Values estimated by a neural network:

formula; space group; theory; atomization energy per atom [eV/atom]
Pt12In3Bi; P4/mmm; ML-r²SCAN; 5.19
Sn5P4S; I4/mmm, tetragonal; ML-r2SCAN+rVV10; 3.52